Q: What does ML-r²SCAN, quasi-harmonic to first order give for Zn7Co7Si9Ni in C2/m?
A: The mean linear thermal expansion at 300 K by r2SCAN is 11.4 10⁻⁶/K.

Task: estimate the ML-r2SCAN result for NaAgP2O4 in #43.
Answer: estimated band gap 2.85 eV

Task: estimate the ML-r²SCAN and HSE06 result for CePdF6 in #148.
Answer: static dielectric constant 7.1

Q: What does ML-r2SCAN give for the (310) facet of In4Mg2La3 in #12?
A: The surface energy is 0.87 J/m2.